Properties predicted by machine learning for materials that may not exist

Calculations on a (0001)-oriented V2HgN surface (space group P63/mmc) with an ML model of the study of adsorption in HSE06 (starting from r2SCAN's structures) yield an OH adsorption energy (HSE06) of -1.7 eV.